Surrogate-model predictions

Task: estimate the estimated HSE06 result for the Re_Hf-Sc_Hf pair in ferroelectric orthorhombic HfO2.
Answer: binding energy (positive if they attract) (between neutral defects) 3.42 eV

Q: What does estimated r2SCAN give for Lu on C moving with a neighbouring V_C, q = -1 in SiC (4H)?
A: The migration barrier is 4.83 eV.

Task: estimate the estimated HSE06 result for lanthanum replacing an aluminum atom paired with a nickel interstitial in α-Al2O3.
Answer: Fermi-level-dependent binding energy at mid-gap 0.3 eV